Values estimated by a neural network for materials that may not exist (not calculations):

Nb6C5(110) (C2/m)/BaSnO3(100) (Pm-3m) Schottky contact / ML-r²SCAN+rVV10 with HSE06 band edges (remark: this method failed a lab check) / barrier height ΦBn: -0.6 eV